ML-DFT (r2SCAN) predicts that CaNi₃Ag₁₀Pt (Fmmm) has an electron-phonon resistivity at 300 K of 8.2 micro-ohm cm.

ML-PBEsol + spin-orbit coupling gives Pt3Cu (R-3m) an electron-phonon resistivity at 300 K of 8.0 micro-ohm cm.

ML-DFT-PBEsol predicts that CaFeIr (Imma) has an electron-phonon resistivity at 300 K of 43.2 micro-ohm cm.

ML-DFT-PBEsol gives AsTc₂O₆ (C2/c) an electron-phonon resistivity at 300 K of 67 micro-ohm cm.